Approximate values from a learned model for materials that may not exist (not calculations)

Sr4Pd6O19 (I23) / ML-r2SCAN+rVV10 / bulk modulus B: 97 GPa
R-3m KNdS2(0001) on Ia-3 Gd2O3(110) / ML-r2SCAN+rVV10 with HSE06 band edges (remark: 4f levels left out) / valence band lineup (film measured from the substrate): 1.36 eV
Ga(SeH)Se (Cc) / ML-HSE06 / ε_∞: 5.43
(Ba,Bi)O_x-inserted amorphous SiO2/HfO2 (inserted cations: 75% Ba, 25% Bi) / ML-r2SCAN (remark: a learned potential made the glass; this method failed a lab check; the HfO2 is largely crystalline) / V_t shift: -1.297 V